# Approximate values from a learned model for possibly hypothetical materials (not calculations)

Calculations on a (10-1)-oriented surface of Y3MgCoOs intermetallic [P2/m] with ML-r2SCAN meta-GGA yield a work function of 3.09 eV.
Calculations on an amorphous SiO2/HfO2 gate stack with 75% Ta–25% Ba oxide dipole layer with ML-r2SCAN meta-GGA (remark: a learned potential made the glass; this method failed a lab check; the HfO2 is largely crystalline) yield a Vth shift of -0.550 V.